Rough figures, taken from calculations and perturbed at random

α-Al2O3 (R-3c), one Y atom in place of a host Al atom adjacent to Hf on the Al sublattice by approximate HSE06 -> depth of the 0/-1 level below the CBM 0.87 eV